Estimates for ideal, clean interfaces

Compound; Functional; Remark; Work of separation [J/m²]
Immm V3B4(001) on R-3m CuCrO2(1-102); estimated r²SCAN+rVV10; this method failed a lab check: work of separation; 2.54
NiSb(10-11) on a BiTi8O7(010) substrate; estimated r²SCAN+rVV10; -; 1.98
Ba2ZrS4(001) on a wurtzite CuI(11-20) substrate; estimated r²SCAN+rVV10; -; 0.71
FeSi(110) on a ZnWO4(111) substrate; estimated r²SCAN+rVV10; -; 1.05
Ru(0001)/MgSiN2(100); estimated r²SCAN+rVV10; this method failed its lab check; 2.58
SrSi6N8(100) on a FeF2(001) substrate; estimated r²SCAN+rVV10; -; 2.45
Bi2Ir2O7(100) on a CuAu(001) substrate; estimated r²SCAN+rVV10; -; 1.95
YGa2(11-20) on a Zr5Ge3(0001) substrate; estimated r²SCAN+rVV10; -; 2.83
YMg(100) on a LiF(100) substrate; estimated r²SCAN+rVV10; this method failed a lab check: work of separation; 0.48
Pm-3m ScPd3(100) on Pm-3m AuZn(111); estimated r²SCAN+rVV10; -; 2.98
VIr3(110) on an Al(111) substrate; estimated r²SCAN+rVV10; -; 4.94
Fm-3m K2SnCl6(111) on F-43m BeS(111)A; estimated r²SCAN+rVV10; -; 0.53